Estimates, from a fitted model

Columns: ML-estimated energy gap [eV]; ML-estimated bulk modulus K [GPa]; ML-estimated thermal conductivity κ [W/(m K)]; ML-estimated Debye characteristic temperature [K]; ML-estimated formation enthalpy [eV/atom]
CoSrTe2O6 | 3.04 43.5 1.46 282 -1.68
AgBaCl3 (space group I4/mcm) | 4.51 32.2 0.474 175 -2.03
Bi13S17Cl3 | 1.17 36.9 0.74 186 -0.43
RbAs2SO9 | 4.85 40.9 2.44 339 -1.60
Rb0.16Cs1.84PdI6 | 1.07 12.8 0.56 100 -0.91
CuGaZn2Se4 | 1.78 66 4.72 272 -0.71
FeCs9Sb4 | 0.87 13.1 0.498 96.7 -0.49
Sn0.3Ge0.7Se | 1.00 35.2 0.82 203 -0.34
LaBi2O4Br | 2.22 69 1.47 265 -2.10
TlAlS2 (space group I-42d) | 2.93 34.2 1.09 195 -1.00
BiBaBrO2 | 3.48 40.0 1.14 187 -2.12
CdLaRbSe3 | 2.64 24.4 0.93 168 -1.57
SiGeTe2.3Se0.7 | 1.01 21.9 0.98 161 -0.22
MgAgPrP2 (space group P-3m1) | 0.96 68 1.97 317 -0.95
NaYbPt2S6 | 0.99 52 3.31 221 -0.91
Tl6Co4Mo2H3O16 | 2.26 44.4 1.11 211 -1.29
Bi2Zr1.6Hf0.4O7 | 3.26 110 1.20 350 -2.57
LiP3Sb4O12 | 4.00 38.3 1.77 318 -2.01
Bi2Cd4I3 | 1.54 23.5 0.470 118 -0.36
FeIO | 1.83 35.0 4.35 211 -1.05
Cd0.25Mn0.75O3Te | 3.33 51 1.33 283 -1.48
N2H8SnBr6 | 2.87 12.1 1.07 175 -0.61
Na0.99Tl0.01NdS2 | 3.35 45.0 2.50 295 -2.04
CaSr2O5 | 4.20 86 2.02 411 -2.45
GeLi2PbSe4 | 1.67 37.5 0.93 199 -0.79
NaSb3PbSe6 | 0.90 33.9 0.54 178 -0.42
In5.82Mn0.18Se7 | 0.87 42.2 0.75 181 -0.59
NaIn2LiSe4 (space group I-42d) | 2.60 31.1 2.33 191 -0.96
RbSe | 1.89 16.3 0.84 150 -1.09
Cd2In3Cu3Pt2Se11 | 1.06 57 1.45 196 -0.51
Cs1.94K0.06CdCl4 (space group I4/mmm) | 4.89 17.6 0.69 151 -1.97
N0.95O0.05 | 6.36 3.94 1.60 119 0.24